ML-r2SCAN predicts that Y11Zn12Sn10Pd3 (space group I4/mmm) has a resistivity times mean free path along best axis of 29.4 ×10⁻¹⁶ Ω m².

ML-r²SCAN+U predicts that MnHfSe4 (space group P-1) has a vibrational free energy (50 K) of 26.3 meV/atom.